ordered Zn₀.₇₅Mg₀.₂₅Se (I4̄2m, no. 121)
functional: ML-r²SCAN
predicted a_V (lowest direct gap): -4.41 eV

C₁₆H₂₆N₂S₂ (P1̄, no. 2)
functional: ML-r²SCAN+rVV10
predicted a_V (lowest direct gap): 0.85 eV

Pb₂GeTiO₆ (R3m, no. 160)
functional: ML-r²SCAN
predicted a_V (lowest direct gap): 0.41 eV

KRbSe (Pnma, no. 62)
functional: ML-r²SCAN+rVV10
predicted a_V (lowest direct gap): -3.59 eV

Ba₂HgTe₃ (Pnma, no. 62)
functional: ML-r²SCAN+rVV10
predicted a_V (lowest direct gap): -0.31 eV

GaTa₂O₅N (Pmn2₁, no. 31)
functional: ML-r²SCAN+U
predicted a_V (lowest direct gap): -1.74 eV

LaCrS₃ (Pnma, no. 62)
functional: ML-r²SCAN
predicted a_V (lowest direct gap): 1.03 eV

KIn₅S₇ (P2₁/m, no. 11)
functional: ML-r²SCAN
predicted a_V (lowest direct gap): 0.42 eV